Rb2PdC2 in P-3m1, (0001) surface by an ML model of the study of adsorption in HSE06 (starting from r2SCAN's structures) => S adsorption energy (HSE06) -0.42 eV
La2Ni3Ga2 (130) in Cmcm by ML-DFT-r2SCAN => r²SCAN adsorption energy of O -2.25 eV
Bi4AlS2 (0001) in P-3 by ML-RPBE => RPBE adsorption energy of H 0.55 eV
NbVMo5 (21-30) in P6/mmm by ML-BEEF-vdW, on RPBE's structures => energy of adsorption E_ad of nitrogen at the BEEF-vdW level -2.04 eV